1. tungsten disilicide (110)/1L-SnSe$_{2}$ junction: ML-r2SCAN+rVV10 ideal work of separation (unrelaxed) 2.58 J m-2